Estimated by a model fitted to DFT

Crystal & Symmetry & System & Functional & Result \\
\hline
bulk hexagonal BN & - & nearest-neighbour configuration of a single Sb atom replacing B and substitutional Sc on the B site & ML-HSE06 & binding energy with the Fermi level at the valence band's top 0.19 eV \\
alpha-Al2O3 & R-3c & nearest-neighbor pair of a Cl atom at an interstitial site and a Mg_Al substitution & ML-estimated HSE06 & binding energy (positive if they attract) (between neutral defects) 3.46 eV \\